Estimates, from a fitted model

# ML-estimated Debye temperature [kelvins]; ML-estimated polycrystalline bulk modulus [GPa]; ML-estimated hardness [gigapascals]
ErPd2Zn2.88Al0.12 = 293, 118, 5.1
K2Co3As3 = 248, 45.7, 3.7
FeCu2Ge (Fm-3m) = 331, 142, 3.7
PtAgRh = 283, 202, 1.6
Ni9LaGe4 = 343, 153, 7.1
WZnCa2O6 = 436, 146, 7.6
AgCdCe4 (F-43m) = 144, 36.0, 1.2
CaCo1.84As1.2P0.8 = 318, 77, 5.8
Al9CrO18Er2 = 745, 202, 15
LaGe3Zn = 279, 76, 3.5
CoNiVIn = 293, 161, 4.7
Ta0.5Ti4.5Sn2Al = 370, 120, 6.9
V0.9506Pd0.0194Sb2 = 252, 86, 3.4
RbBrO (Pmmn) = 150, 15.2, 0.73
Li10Zn3Ag2S3O18 = 439, 69, 3.3
Au0.98Zr0.02 = 162, 172, 1.3
NiTaCs3As3P = 156, 24.2, 3.2
Lu0.92Tm0.08Ni0.68Si3.13 = 470, 119, 8
CuSrLaO4 = 423, 120, 6.5
RbGe2 = 202, 26.0, 2.1
SrOs4P12 = 504, 185, 12
Pd0.2Rh0.8 = 441, 250, 1.0
LaNb = 167, 60, 1.2
Au0.3Pt0.7Te2 = 193, 60, 1.6